Estimates for ideal, clean interfaces

Compound; Functional; Remark; W_sep [J m-2]
NiAl(110) bonded to HfC(110) (rock salt structure); surrogate r2SCAN+rVV10; this method has passed no lab check, and failed one on pairs that react; 3.69
stannite Ag2ZnSnS4(001) on top of zinc-blende ZnTe(100); surrogate r2SCAN+rVV10; -; 0.7
cubic ZrN(100) on top of tetragonal Ga2Te5(101); surrogate r2SCAN+rVV10; this method failed a lab check: work of separation; 1.23
β-FeSi2(110) on top of trigonal La2O2Se(01-11); surrogate r2SCAN+rVV10; -; 1.02